Surrogate-model predictions.

C2/m TaSb2(10-1) on Fd-3m Si(111), fit 2 was studied in ML-r2SCAN+rVV10 (remark: this method failed a lab check), where its interfacial work of separation equals 1.60 J m-2.
Within ML-r2SCAN+U, Ca2F5 (C2/c) (at 300 K) is found to have a lattice thermal conductivity κ_l in the absence of isotopic disorder of 2.60 W m-1 K-1.
A (0001)-oriented surface of rhombohedral Co₃Sn₂Se₂ (R-3m, no. 166) was studied in ML-r²SCAN, where its H adsorption energy (r2SCAN) equals -0.30 eV.
SiO₂-TiO₂ glass (molar ratio 56:44) was studied in ML-r2SCAN+rVV10 (remark: a learned potential made the glass), where its formation energy E_f equals -3.08 eV atom⁻¹.